Machine-learning estimates for real and hypothetical materials (not simulated directly)

ML-r2SCAN+rVV10 with HSE06 band edges run on CsPrGeS4 (space group P212121), Ge on S's site (remark: further charges may be stable; 4f levels left out) finished: trap level Et − Ev (0/+1) = 1.69 eV
ML-r2SCAN+rVV10 run on AuGeS (space group Pmn21), Ge and S on each other's sites, charge: 0 finished: site-exchange energy for two neighboring atoms = 1.28 eV
ML-r2SCAN+rVV10 run on amorphous Zr41Ti20Sb21Si18 oxide (remark: a learned potential made the glass) finished: mass density (ρ) = 4.63 g/cm^3
ML-r²SCAN run on Sr3Sm4O9 (space group R3) (remark: without LO-TO splitting) finished: highest-frequency Γ mode without LO–TO splitting = 608 cm⁻¹
ML-r²SCAN run on TiPd3 (space group P6_3/mmc), Pd_Ti + Ti_Pd antisite pair, charge: 0 finished: site-exchange energy for two neighboring atoms = 1.53 eV
ML-r2SCAN+rVV10 run on (H3O)ClO4 (space group P21/c) finished: hole effective mass mh* = 12.6 mₑ
ML-HSE06 run on SnW4Te12 (space group P-1) finished: enthalpy of formation = -0.10 eV/atom
ML-r2SCAN+rVV10 with HSE06 band edges run on shcherbinaite-type V2O5 (001) with a Mo (110) overlayer finished: n-type SBH = 0.38 eV